Machine-learning estimates, not calculations

Q: What does ML-predicted r2SCAN+rVV10 give for lutetium nitride (100) with a zinc oxide (10$\bar{1}$0) overlayer?
A: The W$_{sep}$ is 1.58 J m-2.

Task: estimate the ML-predicted r2SCAN+rVV10 result for silicon disulfide (100) with a Sb$_{2}$Te(0001) overlayer (remark: this method failed a lab check: work of separation).
Answer: W$_{sep}$ 0.17 J m-2

Q: What does ML-predicted r2SCAN+rVV10 give for Cu(111) on CeO2(111) (fluorite structure) (remark: this method failed a lab check: a work of adhesion's change between two substrates)?
A: The W$_{sep}$ is 1.4 J m-2.

Task: estimate the ML-predicted r2SCAN+rVV10 result for Cu$_{3}$VS$_{4}$(110) with a cadmium telluride (110) overlayer.
Answer: W$_{sep}$ 0.52 J m-2

Task: estimate the ML-predicted r2SCAN+rVV10 result for P4/mmm MnIr(110) on Fm-3m HfB12(100).
Answer: W$_{sep}$ 4.88 J m-2

Task: estimate the ML-predicted r2SCAN+rVV10 result for orthorhombic bismuth vanadate (010) with a rhombohedral gallium oxide (01$\bar{1}$2) overlayer.
Answer: W$_{sep}$ 1.74 J m-2

Q: What does ML-predicted r2SCAN+rVV10 give for magnesium silicide (110) with a SiGe(110) overlayer?
A: The W$_{sep}$ is 1.79 J m-2.

Task: estimate the ML-predicted r2SCAN+rVV10 result for lanthanum hexaboride (111) with a platinum diselenide (0001) overlayer.
Answer: W$_{sep}$ 0.67 J m-2

Q: What does ML-predicted r2SCAN+rVV10 give for P63/mmc Ti2GaC(0001) on Im-3m Ra(110)?
A: The W$_{sep}$ is 1.66 J m-2.

Task: estimate the ML-predicted r2SCAN+rVV10 result for indium arsenide (110) with a pentamolybdenum trisilicide (101) overlayer (remark: this method failed a lab check: work of separation).
Answer: W$_{sep}$ 2.16 J m-2

Q: What does ML-predicted r2SCAN+rVV10 give for I4/mmm Pt2Si(112) on I4/mmm Ba3In2O6(001) (remark: this method failed a lab check: work of separation)?
A: The W$_{sep}$ is 1.35 J m-2.

Q: What does ML-predicted r2SCAN+rVV10 give for I-4 Cu2ZnSnS4(100) on P63mc GaN(10-10)?
A: The W$_{sep}$ is 0.92 J m-2.